{"formula": "ZnCN₂ (110) (I4̄2d)/AlAs (110) (F4̄3m)", "xc": "ML-r2SCAN+rVV10 with HSE06 band edges", "band offset VBM(ZnCN₂) − VBM(AlAs) [eV]": -1.89}
{"formula": "KCuO₂ (010) (Cmcm)/RuSb₂ (010) (Pnnm)", "xc": "ML-r2SCAN+rVV10 with HSE06 band edges", "band offset VBM(KCuO₂) − VBM(RuSb₂) [eV]": -0.59}
{"formula": "SiO₂ (001) (P4₁2₁2)/CuInSe₂ (101) (I4̄2d)", "xc": "ML-r2SCAN+rVV10 with HSE06 band edges", "band offset VBM(SiO₂) − VBM(CuInSe₂) [eV]": -3.61}
{"formula": "GdTaO₄ (001) (P2/c)/Sm₂O₂Se (011̄1) (P3̄m1)", "xc": "ML-r2SCAN+rVV10 with HSE06 band edges", "remark": "4f levels left out", "band offset VBM(GdTaO₄) − VBM(Sm₂O₂Se) [eV]": -2.63}
{"formula": "Sb₂TeSe₂ (0001) (R3m)/Ba₂Bi₂O₅ (100) (P2₁/c)", "xc": "ML-r2SCAN+rVV10 with HSE06 band edges", "band offset VBM(Sb₂TeSe₂) − VBM(Ba₂Bi₂O₅) [eV]": 1.01}
{"formula": "P-3m1 Ba3MgNb2O9(01-11) on Pm-3m BaSnO3(100), fit 4", "xc": "ML-r2SCAN+rVV10 with HSE06 band edges", "band offset VBM(Ba₃MgNb₂O₉) − VBM(BaSnO₃) [eV]": -0.08}
{"formula": "MgGeP₂ (001) (I4̄2d)/CdO (100) (Fm3̄m)", "xc": "ML-r2SCAN+rVV10 with HSE06 band edges", "band offset VBM(MgGeP₂) − VBM(CdO) [eV]": 1.30}
{"formula": "AgInTe₂ (110) (I4̄2d)/BaCu₂Se₂ (100) (Pnma), fit 2", "xc": "ML-r2SCAN+rVV10 with HSE06 band edges", "band offset VBM(AgInTe₂) − VBM(BaCu₂Se₂) [eV]": 0.08}
{"formula": "La₂Si₂O₇ (011) (P2₁/c)/BP (111)B (F4̄3m)", "xc": "ML-r2SCAN+rVV10 with HSE06 band edges", "band offset VBM(La₂Si₂O₇) − VBM(BP) [eV]": -2.85}
{"formula": "MoS₂ (0001) (R3m)/ZrO₂ (110) (P2₁/c)", "xc": "ML-r2SCAN+rVV10 with HSE06 band edges", "band offset VBM(MoS₂) − VBM(ZrO₂) [eV]": 1.08}
{"formula": "Cs₂TeCl₆ (100) (Fm3̄m)/KF (100) (Fm3̄m)", "xc": "ML-r2SCAN+rVV10 with HSE06 band edges", "band offset VBM(Cs₂TeCl₆) − VBM(KF) [eV]": 2.44}
{"formula": "CaSnO₃ (101̄4) (R3̄)/Hf₂N₂S (011̄1) (P3̄m1)", "xc": "ML-r2SCAN+rVV10 with HSE06 band edges", "band offset VBM(CaSnO₃) − VBM(Hf₂N₂S) [eV]": -2.97}
{"formula": "Sr₂TiO₄ (110) (I4/mmm)/SiO₂ (100) (I4̄2d), fit 2", "xc": "ML-r2SCAN+rVV10 with HSE06 band edges", "band offset VBM(Sr₂TiO₄) − VBM(SiO₂) [eV]": 1.96}
{"formula": "ZnPdF₆ (011̄2) (R3̄)/CaSnO₃ (0001) (R3̄)", "xc": "ML-r2SCAN+rVV10 with HSE06 band edges", "band offset VBM(ZnPdF₆) − VBM(CaSnO₃) [eV]": -2.60}
{"formula": "AlInP₂ (001) (P4̄m2) [zincblende (100)]/CaO₂ (001) (I4/mmm)", "xc": "ML-r2SCAN+rVV10 with HSE06 band edges", "band offset VBM(AlInP₂) − VBM(CaO₂) [eV]": 1.64}
{"formula": "NaHF₂ (011̄2) (R3̄m)/C (111) (Fd3̄m)", "xc": "ML-r2SCAN+rVV10 with HSE06 band edges", "band offset VBM(NaHF₂) − VBM(C) [eV]": -2.69}
{"formula": "ZnSnF₆ (011̄2) (R3̄)/TiO₂ (110) (P4₂/mnm)", "xc": "ML-r2SCAN+rVV10 with HSE06 band edges", "band offset VBM(ZnSnF₆) − VBM(TiO₂) [eV]": -2.54}
{"formula": "RbO (011) (Immm)/Ba₂Bi₂O₅ (100) (P2₁/c)", "xc": "ML-r2SCAN+rVV10 with HSE06 band edges", "band offset VBM(RbO) − VBM(Ba₂Bi₂O₅) [eV]": 1.25}
{"formula": "GaS (0001) (P6₃/mmc)/Ca₄P₂O (001) (I4/mmm)", "xc": "ML-r2SCAN+rVV10 with HSE06 band edges", "band offset VBM(GaS) − VBM(Ca₄P₂O) [eV]": -1.58}
{"formula": "GeAsSe (001) (Pnna)/GaN (101̄0) (P6₃mc)", "xc": "ML-r2SCAN+rVV10 with HSE06 band edges", "band offset VBM(GeAsSe) − VBM(GaN) [eV]": -0.02}
{"formula": "InP (110) (F4̄3m)/BaCu₂O₂ (001) (I4₁/amd), fit 2", "xc": "ML-r2SCAN+rVV10 with HSE06 band edges", "band offset VBM(InP) − VBM(BaCu₂O₂) [eV]": 0.12}
{"formula": "RbDyO₂ (101̄4) (R3̄m)/SrMg₂As₂ (0001) (P3̄m1)", "xc": "ML-r2SCAN+rVV10 with HSE06 band edges", "remark": "4f levels left out", "band offset VBM(RbDyO₂) − VBM(SrMg₂As₂) [eV]": -2.79}
{"formula": "Pbca ZnSb(100) on F-43m InP(100)", "xc": "ML-r2SCAN+rVV10 with HSE06 band edges", "band offset VBM(ZnSb) − VBM(InP) [eV]": 0.88}
{"formula": "I-42d CuAlS2(103) on P-3m1 Nd2O2Se(0001)", "xc": "ML-r2SCAN+rVV10 with HSE06 band edges", "remark": "4f levels left out", "band offset VBM(CuAlS₂) − VBM(Nd₂O₂Se) [eV]": -0.18}